ML-r²SCAN+rVV10 predicts that an I4_1md TaAs(001)/I4/mmm Ba2SnO4(001) stack (remark: this method failed a lab check) has a work of separation of 1.40 J/m².
ML-r²SCAN predicts that MgSrBaSe3 (C2/m) has an electron effective mass of 0.46 electron masses.